compound	space group	system	theory	remark	result
LiBH4 (310) surface	P42/n, tetragonal	from the bulk band edges	ML-HSE06	-	electron affinity 0.90 eV
Al6TiRh	Cmmm	-	ML-r2SCAN	-	Young's modulus E 183 GPa
MgLa5	P-62m, hexagonal	-	ML-r2SCAN	-	longitudinal sound velocity vL 2.85 km/s
Sr2TiO4(001) with a Pm(0001) overlayer	-	-	ML-r²SCAN+rVV10 with HSE06 band edges	this method failed a lab check; 4f levels left out	hole injection barrier 3.63 eV